Machine-learning estimates, not calculations

ML-estimated HSE06 gives Re on Hf's site next to interstitial Na in monoclinic HfO2 in P21/c (remark: shallow levels aren't counted) an ε(-1/-2) − E_v of 5.39 eV.
ML-estimated HSE06 predicts that a germanium–oxygen defect pair (Ge_{Si}–O_{Si}) in low quartz (SiO2) (remark: shallow levels aren't counted) has an ε(0/-1) − E_v of 4.76 eV.
ML-HSE06 predicts that a chlorine–sulfur defect pair (Cl_{Si}–S_{C}) in 4H-SiC (remark: shallow levels aren't counted) has an ε(+3/+2) − E_v of 0.92 eV.
ML-predicted HSE06 predicts that W on Al's site next to Y on Al's site in wurtzite AlN in P63mc (remark: shallow levels aren't counted) has an ε(-1/-2) − E_v of 5.35 eV.